Approximate values from a learned model

With ML-r2SCAN, we obtain for a WAg3 gate electrode on Al2O3 (remark: a learned potential made the glass) an ideal work of separation with unrelaxed surfaces of 0.6 J/m2.
With ML-r2SCAN, we obtain for AlW on amorphous ZrO2 (remark: a learned potential made the glass) an ideal work of separation with unrelaxed surfaces of 2.3 J/m2.
With ML-r2SCAN, we obtain for an YZr gate electrode on ZrO2 (remark: a learned potential made the glass) an ideal work of separation with unrelaxed surfaces of 4.3 J/m2.
With ML-r2SCAN, we obtain for a crystalline AlWN2 gate electrode on ZrO2 (remark: a learned potential made the glass) an ideal work of separation with unrelaxed surfaces of 3.0 J/m2.
With ML-r2SCAN, we obtain for a Ba3Ru gate electrode on HfO2 (remark: a learned potential made the glass) an ideal work of separation with unrelaxed surfaces of 2.3 J/m2.
Calculations on a largely disordered W3Ba gate electrode on Al2O3 with ML-r2SCAN (remark: a learned potential made the glass) yield an ideal work of separation with unrelaxed surfaces of 2.8 J/m2.
With ML-r2SCAN, we obtain for a Ga3W gate electrode on HfO2 (remark: a learned potential made the glass) an ideal work of separation with unrelaxed surfaces of 0.8 J/m2.
With ML-r2SCAN, we obtain for an Ag3Mg gate electrode on ZrO2 (remark: a learned potential made the glass) an ideal work of separation with unrelaxed surfaces of 1.4 J/m2.
With ML-r2SCAN, we obtain for a largely disordered RuTi gate electrode on ZrO2 (remark: a learned potential made the glass) an ideal work of separation with unrelaxed surfaces of 4.2 J/m2.
Calculations on a crystalline TaVN2 gate electrode on ZrO2 with ML-r2SCAN (remark: a learned potential made the glass) yield an ideal work of separation with unrelaxed surfaces of 2.5 J/m2.
With ML-r2SCAN, we obtain for largely disordered Os3La on amorphous HfO2 with 4.5 O/nm² between them (remark: a learned potential made the glass) an ideal work of separation with unrelaxed surfaces of 3.1 J/m2.
With ML-r2SCAN, we obtain for a Zn3Ru gate electrode on HfO2 (remark: a learned potential made the glass) an ideal work of separation with unrelaxed surfaces of 1.1 J/m2.
Calculations on a Bi3Ta gate electrode on ZrO2 with ML-r2SCAN (remark: a learned potential made the glass) yield an ideal work of separation with unrelaxed surfaces of 0.3 J/m2.
With ML-r2SCAN, we obtain for an Y gate electrode on Al2O3 (remark: a learned potential made the glass) an ideal work of separation with unrelaxed surfaces of 4.1 J/m2.
With ML-r2SCAN, we obtain for a CuOs gate electrode on SiO2 (remark: a learned potential made the glass) an ideal work of separation with unrelaxed surfaces of 0.6 J/m2.
With ML-r2SCAN, we obtain for a crystalline Nb3RuN4 gate electrode on HfO2 (remark: a learned potential made the glass) an ideal work of separation with unrelaxed surfaces of 2.1 J/m2.